Estimated by a model fitted to DFT

surrogate HSE06 gives Cl on O's site next to interstitial Be in monoclinic ZrO2 a binding energy of the 0 complex of 0.39 eV.
surrogate HSE06 predicts that Si replacing an O atom beside Be replacing an Al atom in alpha-Al2O3 [R-3c] has a binding energy associated with Be_Al(-1) + Si_O(0) → Be_Al–Si_O(-1) of 0.71 eV.
surrogate HSE06 predicts that one Ag atom in place of a host Si atom as a nearest neighbour of the S-on-N substitution in β-Si3N4 [P63/m] has a neutral complex dissociation energy of 5.59 eV.
surrogate HSE06 gives gallium substituting for oxygen paired with silicon replacing an oxygen atom in wurtzite ZnO a binding energy (positive if they attract) (Fermi level at the conduction band's bottom) of 0.93 eV.